Neural-network predictions for possibly hypothetical materials (not simulated directly):

ML-r2SCAN with HSE06 band edges gives F on O's site in MgCdO2 (P3m1) (in the growth that favours it most) (remark: further charges may be stable) a formation energy (EF = Eg/2) of -0.61 eV.